Predictions of a model fitted to DFT.

ML-r2SCAN+rVV10 predicts that Mn2FeS3 [P21/m] (remark: probably metallic, and in good metals electrons carry most of the heat) has a theoretical minimum κL of 0.599 W/m-K.
ML-r2SCAN with HSE06's shift predicts that a-Hf-Y-O (cation ratio Hf:Y = 76:24) (remark: a learned potential made the glass; this method failed a lab check) has a refractive index (633 nm) of 2.066.